Throughout this document, values are a machine-learned model's estimates of what the named functional would produce, not calculations or measurements. Some random noise has been added.

The ML-r2SCAN+rVV10 number for the relaxed separation energy per unit area of a layer of Pb (111) on a substrate of Zr-terminated Zr<sub>2</sub>SnC (0001) with Zr at 11.7 atoms per nm² sandwiched between them (remark: this method has passed no lab check, and failed one on pairs that react) is about 2.37 J/m2.
Estimated work of separation (relaxed separated slabs minus the joined interface, per unit area, with the impurity on its preferred side) for tetragonal zirconia-type ZrO<sub>2</sub> (001) covered first with 2.3e14 atoms/cm² of F and then with Ag (111) (remark: not checked against measurements) (ML-r²SCAN): 1.0 J/m2.
The value we adopt for the ML-r2SCAN+rVV10 work of separation (relaxed, with the impurity staying on whichever surface gives the lower energy) of ZrC (001) coated with Ce (111), with B at an areal density of 4.5 nm^-2 at the boundary (remark: this method has passed no lab check, and failed one on pairs that react) is about 2.52 J/m2.
With ML-r2SCAN+rVV10, the relaxed adhesion energy (work per area to split the interface, minimized over which surface keeps the impurity) for W (110) on α-cristobalite-type SiO<sub>2</sub> (101) with H at a coverage of 1 ML where the two meet (remark: this method failed a lab check: a work of adhesion's change between two substrates) is 0.4 J/m2.
At the ML-r2SCAN+rVV10 level, the impurity-modified work of separation for the Cu (001)/α-cristobalite-type SiO<sub>2</sub> (101) interface after the addition of H at a dose of 6.1e14 cm^-2 (remark: this method failed a lab check: a work of adhesion's change between two substrates) is 0.23 J/m2.
Evaluating the relaxed interfacial work of separation for the Na (110)/polar orthorhombic hafnia-type ZrO<sub>2</sub> (210) interface with H at a dose of 1.0e15 cm^-2 (remark: this method failed a lab check: a work of adhesion's change between two substrates) with ML-r2SCAN+rVV10 gives about 1.2 J/m2.
Method: ML-r²SCAN; property: relaxed separation energy per unit area; structure: the Nb (110)/LaOCl (001) boundary decorated with B at a coverage of 2/3 ML (remark: not checked against measurements); value: about 0.18 J/m2.
The ML-r²SCAN data give the interfacial work of separation (both surfaces relaxed, impurity retained by the one that binds it more strongly) for Bi (0001) in contact with Ti<sub>2</sub>N (101) across an interface containing Cl at an areal density of 4.4 nm^-2 (remark: not checked against measurements) as 0.1 J/m2.
For reference, the ML-r²SCAN relaxed work of separation (impurity left on the energetically preferred surface) for the V (110)/PbF<sub>2</sub> (111) junction incorporating 1/3 ML of Cl (remark: not checked against measurements) is 0.4 J/m2.
Property: work of separation (relaxed separated slabs minus the joined interface, per unit area, with the impurity on its preferred side); system: the Ru (0001)-on-MoO<sub>2</sub> (-101) interface carrying C at 1/2 monolayer coverage (remark: not checked against measurements); ML-r²SCAN value: 0.9 J/m2.
Entry for the In (101)/ScPO<sub>4</sub> (100) interface after the addition of 1 ML of F (remark: this method failed a lab check: a work of adhesion's change between two substrates): ML-r2SCAN+rVV10 relaxed separation work = 0.84 J/m2.
Within the ML-r²SCAN approximation, the relaxed work of separation (cost per unit area of detaching the film, with the impurity on the more favourable face) for the interface between Au (111) and Ta-terminated Ta<sub>2</sub>N (0001) containing 0.15 ML of Mg (remark: not checked against measurements) takes the value about 3.4 J/m2.
With ML-r²SCAN, the interfacial work of separation (both surfaces relaxed, impurity retained by the one that binds it more strongly) for Pd-terminated PdCoO<sub>2</sub> (0001) coated with Pd (001), with a sheet density of 8.5e14 H atoms per cm² at the boundary (remark: not checked against measurements) is 2.8 J/m2.
The ML-r2SCAN+rVV10 value of the relaxed work of adhesion for TaN-terminated Ta<sub>2</sub>N (11-21) coated with In (101), with 9.8 atoms of O per square nanometre at the boundary (remark: this method has passed no lab check, and failed one on pairs that react) is 0.8 J/m2.
The ML-r2SCAN+rVV10 work of separation after relaxation for the Sb (0001)/B-terminated ZrB<sub>2</sub> (0001) boundary decorated with F impurities at 8.7e14 cm⁻² (remark: this method has passed no lab check, and failed one on pairs that react) is 1.0 J/m2.
Applied to Sn (100)/ZrSiO<sub>4</sub> (101) with 5.7 atoms of F per square nanometre between film and substrate (remark: not checked against measurements), ML-r²SCAN gives the film-substrate work of separation (including relaxation, with the impurity remaining on the surface where it is more stable) as about 1.5 J/m2.
For reference, the ML-r2SCAN+rVV10 relaxed separation work for the Au (001)/TiSi (110) interface after the addition of 5.4e14 atoms/cm² of Mn (remark: this method has passed no lab check, and failed one on pairs that react) is 3.1 J/m2.
